The (001) surface of Gd2MgO4 in C2/m was studied in ML-r2SCAN, where its E_vac − E_VBM equals 6.01 eV.
Within ML-r2SCAN with HSE06 band edges, PtAl2 on GaAs(001) (remark: this method failed a lab check) is found to have a barrier height ΦBn of 0.72 eV.
Within ML-r2SCAN, NiZn3In4Ge4N12 in P1 is found to have a K0 of 165 GPa.
monolayer PdSe2 on Al(110) was studied in ML-r2SCAN+rVV10, where its unrelaxed W_sep equals 1.99 J/m2.